Estimated by a model fitted to DFT

Compound & Functional & Remark & Work of separation [J/m²] \\
\hline
Pt$_{3}$Sn(111) bonded to lanthanum indate (100) & ML-r²SCAN+rVV10 & this method failed a lab check: a work of adhesion's change between two substrates & 1.43 \\
cubic tantalum nitride (100)/barium fluoride (111) interface & ML-r²SCAN+rVV10 & this method failed a lab check: work of separation & 0.9 \\
nickel arsenide (10-10)/divanadium carbide (010) interface & ML-r²SCAN+rVV10 & - & 2.88 \\
I41md TaP(001) on Pm-3m TmAu(100) & ML-r²SCAN+rVV10 & - & 3.76 \\
VIr$_{3}$(110)/hexaindium heptasulfide (101) interface & ML-r²SCAN+rVV10 & this method failed a lab check: work of separation & 2.62 \\
lanthanum(001) bonded to Nb-ended niobium diboride (0001) & ML-r²SCAN+rVV10 & this method has passed no lab check, and failed one on pairs that react & 2.93 \\
PtCoO$_{2}$(0001)/molybdenum disilicide (101) interface & ML-r²SCAN+rVV10 & - & 5.85 \\
I4/mcm Ni2B(110) on I4/mcm TlInTe2(110) & ML-r²SCAN+rVV10 & this method failed a lab check: work of separation & 2.24 \\